ML-r2SCAN+U predicts that Cr4Ge2O9Cl2 in P-1 has a bulk modulus of 57 GPa.
ML-DFT-r2SCAN gives Li3La2Al2 in P63/mmc a bulk modulus of 36 GPa.
ML-r2SCAN+U gives Zn2Sr2Ni8V7SiO32 in P1 a bulk modulus of 116 GPa.
ML-DFT-r2SCAN gives Sr6Mg2P in P2_13 a bulk modulus of 19 GPa.